Estimates from a network trained on simulations (not calculations):

When a film of Cd3Ba on ZrO2 is calculated with ML-DFT (r2SCAN) (remark: a learned potential made the glass), the unrelaxed work of separation is 1.66 J/m².

When a film of crystalline Ta3NbN4 on HfO2 is calculated with ML-DFT (r2SCAN) (remark: a learned potential made the glass), the unrelaxed work of separation is 1.40 J/m².

We ran ML-DFT (r2SCAN) on PtRe on amorphous HfO2 with 4.5 O/nm² between them (remark: a learned potential made the glass) and found that its unrelaxed work of separation is 2.61 J/m².

When a film of AgTi on HfO2, with 4.5 interfacial O atoms per nm² is calculated with ML-DFT (r2SCAN) (remark: a learned potential made the glass), the unrelaxed work of separation is 3.50 J/m².